Estimated by a model fitted to DFT

When a TaMoN (001)/V2AlC (10-10) junction is calculated with ML-estimated r2SCAN+rVV10, the W_sep is 1.37 J/m².
We ran ML-estimated r2SCAN+rVV10 on an AuSn (10-11)/SrPd5 (11-21) junction and found that its W_sep is 2.67 J/m².
We ran ML-estimated r2SCAN+rVV10 on an AlP (111)A/CeO2 (111) junction and found that its W_sep is 2.1 J/m².
When a LaRu2 (111)/CuGaS2 (103) junction is calculated with ML-estimated r2SCAN+rVV10 (remark: this method failed a lab check: work of separation), the W_sep is 2.36 J/m².
When P213 RhSi(111) on P63/mmc WSe2(0001) is calculated with ML-estimated r2SCAN+rVV10 (remark: this method failed a lab check: work of separation), the W_sep is 1.1 J/m².
We ran ML-estimated r2SCAN+rVV10 on Fd-3m YNi2(100) on P-43m Cu3NbS4(100) (remark: this method failed a lab check: work of separation) and found that its W_sep is 1.93 J/m².
We ran ML-estimated r2SCAN+rVV10 on LiF (001) covered by AgMg (110) (remark: this method failed a lab check: a work of adhesion's change between two substrates) and found that its W_sep is 0.48 J/m².
We ran ML-estimated r2SCAN+rVV10 on a LaRh (001)/Ba2PdF6 (100) junction (remark: this method failed a lab check: work of separation) and found that its W_sep is 1.47 J/m².
When Pm-3m BaNbO3(111) on Fm-3m BaF2(111) is calculated with ML-estimated r2SCAN+rVV10 (remark: this method failed a lab check: work of separation), the W_sep is 0.68 J/m².
We ran ML-estimated r2SCAN+rVV10 on a NbP (101)/PtGe2 (101) junction and found that its W_sep is 2.5 J/m².
We ran ML-estimated r2SCAN+rVV10 on a Mo3Ge (100)/SiO2 (110) [I-42d] junction (remark: this method failed a lab check: work of separation) and found that its W_sep is 2.93 J/m².
When a BaAg5 (0001)/AlAs (110) junction is calculated with ML-estimated r2SCAN+rVV10 (remark: this method failed a lab check: work of separation), the W_sep is 1.15 J/m².